Estimates for ideal, clean interfaces

P21/c MoO2(100) on P-6m2 WC(10-10)
functional: ML-r²SCAN+rVV10
ideal work of separation: 2.08 J/m^2

Mg3Sb2 (01-11) with a La2O2Te (101) overlayer
functional: ML-r²SCAN+rVV10
ideal work of separation: 0.39 J/m^2

MgPSe3 (0001) with a NaRhO2 (0001) overlayer
functional: ML-r²SCAN+rVV10
ideal work of separation: 0.58 J/m^2

CuSe2 (101) with a NbRh3 (100) overlayer
functional: ML-r²SCAN+rVV10
ideal work of separation: 3.66 J/m^2

ScAlN2 (100) [wurtzite (11-20)] with a NiCl2 (0001) overlayer
functional: ML-r²SCAN+rVV10
ideal work of separation: 0.5 J/m^2

Fm-3m ZrN(100) on P63/mmc BaAgSb(10-10)
functional: ML-r²SCAN+rVV10
remark: this method failed a lab check: work of separation
ideal work of separation: 0.69 J/m^2

CeO2 (110) with a Ru5Si3 (110) overlayer
functional: ML-r²SCAN+rVV10
remark: this method failed a lab check: work of separation
ideal work of separation: 2.6 J/m^2

Mo2N (001) (anti-anatase structure)–Rh (111) interface
functional: ML-r²SCAN+rVV10
remark: this method has passed no lab check, and failed one on pairs that react
ideal work of separation: 4.15 J/m^2

AgIn5Se8 (001) with a KMgF3 (100) overlayer
functional: ML-r²SCAN+rVV10
ideal work of separation: 0.4 J/m^2

GaAs (111)B with a TiSi2 (001) [Fddd] overlayer
functional: ML-r²SCAN+rVV10
remark: this method failed a lab check: work of separation
ideal work of separation: 1.68 J/m^2

Re (10-11) with a LaMg2 (100) overlayer
functional: ML-r²SCAN+rVV10
ideal work of separation: 3.07 J/m^2

Pm-3m VIr3(110) on P-43m Cu3NbSe4(110)
functional: ML-r²SCAN+rVV10
remark: this method failed a lab check: work of separation
ideal work of separation: 2.46 J/m^2

Al-ended Nb2AlC (0001) (211 MAX structure)–Al (111) interface
functional: ML-r²SCAN+rVV10
remark: this method has passed no lab check, and failed one on pairs that react
ideal work of separation: 2.38 J/m^2

Li2O (111) (antifluorite structure)–Pt3Sn (111) interface
functional: ML-r²SCAN+rVV10
remark: this method failed a lab check: a work of adhesion's change between two substrates
ideal work of separation: 0.72 J/m^2

CrGeTe3 (0001) with a HfTe2 (0001) overlayer
functional: ML-r²SCAN+rVV10
remark: this method failed a lab check: work of separation
ideal work of separation: 0.34 J/m^2

NdZn (110) with a ZrNi3 (0001) overlayer
functional: ML-r²SCAN+rVV10
ideal work of separation: 2.92 J/m^2

CaI2 (0001) with a SrPd5 (0001) overlayer
functional: ML-r²SCAN+rVV10
remark: this method failed a lab check: work of separation
ideal work of separation: 0.61 J/m^2

SnSb2Te4 (0001) with a LaAsTe (001) overlayer
functional: ML-r²SCAN+rVV10
ideal work of separation: 0.55 J/m^2

WO3 (001) with a HfIr3 (100) overlayer
functional: ML-r²SCAN+rVV10
remark: this method failed a lab check: work of separation
ideal work of separation: 1.96 J/m^2

RhF3 (10-14) with a Bi2Ir2O7 (100) overlayer
functional: ML-r²SCAN+rVV10
remark: this method failed a lab check: work of separation
ideal work of separation: 1.82 J/m^2

Fd-3m PrPt2(110) on P63mc AlN(11-20)
functional: ML-r²SCAN+rVV10
remark: this method failed a lab check: work of separation
ideal work of separation: 2.19 J/m^2

SrSe (100) with an ErMg (111) overlayer
functional: ML-r²SCAN+rVV10
remark: this method failed a lab check: work of separation
ideal work of separation: 1 J/m^2

BAs (110) with a Zr9S2 (001) overlayer
functional: ML-r²SCAN+rVV10
remark: this method failed a lab check: work of separation
ideal work of separation: 3.69 J/m^2

Ru5Si3 (010) with a PdCu3 (100) overlayer
functional: ML-r²SCAN+rVV10
ideal work of separation: 3.72 J/m^2